Machine-learning estimates for real and hypothetical materials:

At the ML-r²SCAN+rVV10 level, Fm-3m Cu(100) on Fddd Sc2S3(001) (remark: this method failed a lab check) shows a work of interfacial separation of 1.21 J/m2. According to ML-r²SCAN, TmTaNbGe2 (P-1) has a bulk elastic modulus of 148 GPa. According to ML-HSE06+SOC, the InAs1−xPx (x = 0.875)–Al0.125Ga0.875As0.5625Sb0.4375 heterointerface grown on AlAs0.55Sb0.45(001) (remark: this method failed a lab check) has a band offset VBM(first layer) − VBM(second layer) of -0.65 eV. At the ML-RPBE level, the (131) surface of Na3U2NpS6 (C2/m) shows a DFT-RPBE adsorption energy E_ads of H of 0.35 eV. At the ML-r²SCAN level, orthorhombic Bi2Be2MgSb27As4 (Cmmm) shows a ΔE_f of 0.05 eV per atom. According to ML-r²SCAN, a crystalline CaAl gate on a-SiO2 (remark: a learned potential made the glass) has an unrelaxed work of adhesion of 2.53 J/m2. At the ML-r²SCAN+rVV10 level, amorphous La60Zr22Al18 oxide (remark: a learned potential made the glass) shows an E of 94 GPa. At the ML-HSE06+SOC level, the InP–AlxGa1−xSb (x = 0.5625) heterointerface grown on In0.0625Al0.9375P(001) (remark: this method failed a lab check) shows a band offset VBM(first layer) − VBM(second layer) of -1.21 eV. According to ML-r²SCAN, trigonal Ni2CoSb6 (P-31m) has a resistivity ρ at 300 K of 21.2 uOhm cm. At the ML-r²SCAN+rVV10 with HSE06 band edges level, the LiB3O5(100) (Pna21)/CuAlTe2(110) (I-42d) interface shows a band offset VBM(film) − VBM(substrate) of -5.10 eV. According to ML-HSE06, the (011) surface of triclinic VTi2ScO6 (P1) (from the bulk band edges) has an ionisation energy of 4.05 eV. At the ML-r²SCAN level, orthorhombic CoRu5 (Cmmm) shows a bulk elastic modulus of 294 GPa.